Properties predicted by machine learning for real and hypothetical materials (not simulated directly):

ML-r²SCAN gives Y₃SiZn₄ (R-3m, rhombohedral) a best-axis ρλ of 18 ×10⁻¹⁶ Ω m².
ML-r²SCAN gives Os3RhAl2 (Cmmm) a best-axis ρλ of 7 ×10⁻¹⁶ Ω m².
ML-r²SCAN predicts that Zr₃Ru₃Ga (Cmcm, orthorhombic) has a best-axis ρλ of 13 ×10⁻¹⁶ Ω m².
ML-r²SCAN gives Sc₂Ni₁₂N₇ (P-6, hexagonal) a best-axis ρλ of 16 ×10⁻¹⁶ Ω m².
ML-r²SCAN predicts that ScZnAl₂ (P4/mmm, tetragonal) has a best-axis ρλ of 13 ×10⁻¹⁶ Ω m².
ML-r²SCAN gives Zn₁₄Ga₂Bi₁₂Rh₉ (R-3m, rhombohedral) a best-axis ρλ of 21 ×10⁻¹⁶ Ω m².
ML-r²SCAN gives HoTi₃Sn (I4/mmm, tetragonal) a best-axis ρλ of 23 ×10⁻¹⁶ Ω m².
ML-r²SCAN+rVV10 gives Sr₂SnBi₅ (Cmmm, orthorhombic) a best-axis ρλ of 12 ×10⁻¹⁶ Ω m².
ML-r²SCAN+rVV10 predicts that Ca₃Sc₁₄TeSe₁₅ (P6₃mc, hexagonal) has a best-axis ρλ of 23 ×10⁻¹⁶ Ω m².
ML-r²SCAN+U gives TiNi₃Bi₂Ir₄O₁₆ (Pm, monoclinic) a best-axis ρλ of 51 ×10⁻¹⁶ Ω m².
ML-r²SCAN gives Sc₅Pd₄Zn (P4/mmm, tetragonal) a best-axis ρλ of 9 ×10⁻¹⁶ Ω m².
ML-r²SCAN predicts that Sc3Zn3Ga2 (Cmcm) has a best-axis ρλ of 17 ×10⁻¹⁶ Ω m².
ML-r²SCAN+rVV10 gives Pt₂CuAu₃Sb₄ (P-4m2, tetragonal) a best-axis ρλ of 14 ×10⁻¹⁶ Ω m².
ML-r²SCAN predicts that Zr6Sn2CS3 (C2/m) has a best-axis ρλ of 15 ×10⁻¹⁶ Ω m².
ML-r²SCAN+rVV10 predicts that SrNa₃As₄ (P2/c, monoclinic) has a best-axis ρλ of 34 ×10⁻¹⁶ Ω m².
ML-r²SCAN predicts that Nb₃Cu₈Ir (P3m1, trigonal) has a best-axis ρλ of 16 ×10⁻¹⁶ Ω m².